Task: estimate the ML-r2SCAN result for Sr$_5$Y$_2$Ge$_5$N$_{10}$ (space group P4$_2$nm) (remark: without LO-TO splitting).
Answer: maximum zone-center phonon frequency (no LO-TO splitting) 784 cm-1

Task: estimate the ML-r2SCAN result for InAsO$_4$ (space group I4$_1$/a) (remark: without LO-TO splitting).
Answer: maximum zone-center phonon frequency (no LO-TO splitting) 861 cm-1

Task: estimate the ML-r2SCAN result for CaTiHf$_2$O$_7$ (space group C2) (remark: without LO-TO splitting).
Answer: maximum zone-center phonon frequency (no LO-TO splitting) 816 cm-1

Q: What does ML-r2SCAN+rVV10 give for Ca$_2$GeO$_4$ (space group P2$_1$2$_1$2) (remark: without LO-TO splitting)?
A: The maximum zone-center phonon frequency (no LO-TO splitting) is 783 cm-1.

Task: estimate the ML-r2SCAN result for La4ZnN2F4 (space group P-3m1) (remark: without LO-TO splitting).
Answer: maximum zone-center phonon frequency (no LO-TO splitting) 450 cm-1

Task: estimate the ML-r2SCAN result for ScAlIn6Cu2O13 (space group C2/m) (remark: without LO-TO splitting).
Answer: maximum zone-center phonon frequency (no LO-TO splitting) 704 cm-1

Q: What does ML-r2SCAN give for CaH$_2$ (space group Pnma) (remark: without LO-TO splitting)?
A: The maximum zone-center phonon frequency (no LO-TO splitting) is 1195 cm-1.

Q: What does ML-r2SCAN give for Rb$_2$Sn$_2$Ge$_2$O$_7$ (space group P$\bar{3}$m1) (remark: without LO-TO splitting)?
A: The maximum zone-center phonon frequency (no LO-TO splitting) is 888 cm-1.

Q: What does ML-r2SCAN give for ZnAlF$_5$·2H$_2$O (space group Imma) (remark: without LO-TO splitting)?
A: The maximum zone-center phonon frequency (no LO-TO splitting) is 3634 cm-1.

Q: What does ML-HSE06 give for Ca$_4$Ti$_3$O$_{10}$ (space group I4/mmm) (remark: without LO-TO splitting)?
A: The maximum zone-center phonon frequency (no LO-TO splitting) is 798 cm-1.

Task: estimate the ML-r2SCAN result for NaRa$_3$SbO$_6$ (space group R$\bar{3}$c) (remark: without LO-TO splitting).
Answer: maximum zone-center phonon frequency (no LO-TO splitting) 581 cm-1

Task: estimate the ML-r2SCAN result for La$_4$In$_3$Si (space group Pmm2) (remark: without LO-TO splitting).
Answer: maximum zone-center phonon frequency (no LO-TO splitting) 212 cm-1

Task: estimate the ML-r2SCAN+U result for AlVO$_4$ (space group C2/m) (remark: without LO-TO splitting).
Answer: maximum zone-center phonon frequency (no LO-TO splitting) 986 cm-1

Task: estimate the ML-r2SCAN result for H$_{12}$C$_{10}$SN (space group P1) (remark: without LO-TO splitting).
Answer: maximum zone-center phonon frequency (no LO-TO splitting) 3279 cm-1

Q: What does ML-r2SCAN give for BaMgSi$_2$ (space group Pnma) (remark: without LO-TO splitting)?
A: The maximum zone-center phonon frequency (no LO-TO splitting) is 410 cm-1.

Q: What does ML-r2SCAN+U give for CuMn$_3$O$_7$ (space group R$\bar{3}$) (remark: without LO-TO splitting)?
A: The maximum zone-center phonon frequency (no LO-TO splitting) is 676 cm-1.